Q: What does ML-r2SCAN with HSE06 band edges give for a Ca-on-Co antisite in calcium cobalt telluride (Ca$_2$CoTe$_3$) (space group Cmc2$_1$, #36) (at the defect's most favorable μ limit) (remark: further charges may be stable)?
A: The defect formation energy at mid-gap is 1.2 eV.

Task: estimate the ML model of a dielectric-dependent hybrid with spin–orbit coupling result for SrSn0.5Ti0.5O3/LaScO3 on Ba0.5Pb0.5TiO3(001) (remark: this method failed a lab check).
Answer: conduction band offset (LaScO$_3$ relative to SrSn$_{0.5}$Ti$_{0.5}$O$_3$) 1.3 eV

Task: estimate the ML-r2SCAN result for a dilute Ru impurity in rhenium (space group P6$_3$/mmc, #194).
Answer: heat of solution with respect to the pure elemental solute -0.4 eV

Q: What does an ML model of a dielectric-dependent hybrid with spin–orbit coupling give for the AgTa$_{0.75}$Nb$_{0.25}$O$_3$/KTaO$_3$ heterojunction on a (001) PbSnO$_3$ substrate (remark: this method failed a lab check)?
A: The conduction band offset (KTaO$_3$ relative to AgTa$_{0.75}$Nb$_{0.25}$O$_3$) is 0.2 eV.

Q: What does ML-r2SCAN give for W$_6$Mo$_6$InSc$_2$Mg (space group Pmmm, #47)?
A: The B$_0$ is 186 GPa.

Task: estimate the ML-PBEsol result for a neutral Ni vacancy in Mg-Ni-Cu compound Mg$_2$NiCu (space group P4/mmm, #123) (μ_Ni at the Ni-rich limit).
Answer: formation enthalpy 0.6 eV

Task: estimate the ML-r2SCAN+rVV10 with HSE06 band edges result for a film of fcc Cu(110) on rhombohedral Ca$_2$AsI(0001) (remark: this method failed a lab check).
Answer: electron Schottky barrier 1.0 eV

Q: What does ML-r2SCAN+rVV10 give for the (10$\bar{1}$1) face of Pd-In compound Pd$_2$In$_3$ (space group P$\bar{3}$m1, #164)?
A: The surface energy per unit area is 1.2 J m⁻².

Task: estimate the ML-r2SCAN+D3 result for melt-quenched amorphous As$_{55}$Ge$_{17}$Te$_{14}$Se$_{14}$ (remark: a learned potential made the glass).
Answer: E$_{form}$ 0.1 eV/atom

Task: estimate the ML-HSE06 with spin–orbit coupling result for AlAs0.5625P0.4375/GaAs on InP(001) (remark: this method failed a lab check).
Answer: valence band offset (AlAs$_{0.5625}$P$_{0.4375}$ relative to GaAs) -0.7 eV

Task: estimate the ML-r2SCAN result for melt-quenched amorphous C$_{58}$H$_{21}$Si$_{16}$O$_5$ (2.649 g/cm3) (remark: a learned potential made the glass).
Answer: dielectric constant κ (static) 11

Task: estimate the ML-HSE06 result for Si$_{20}$H$_{16}$N$_2$S$_8$ (space group P$\bar{1}$, #2).
Answer: predicted band gap 2.6 eV

Task: estimate the ML-r2SCAN+rVV10 result for the (100) face of calcium chromium manganese phosphide (CaCrMnP$_2$) (space group I$\bar{4}$m2, #119).
Answer: surface energy per unit area 1.2 J m⁻²

Task: estimate the ML-r2SCAN result for Cs2TiOF4 (space group Cmcm).
Answer: predicted band gap 5.0 eV

Q: What does ML-r2SCAN+rVV10 give for Fm-3m KBr(100) on Pnma CaSc2O4(001), fit 2 (remark: this method failed a lab check)?
A: The work of separation (WoS) is 0.5 J m⁻².

Q: What does ML-r2SCAN give for Sr3AuZn (space group Pmmn)?
A: The B$_0$ is 24 GPa.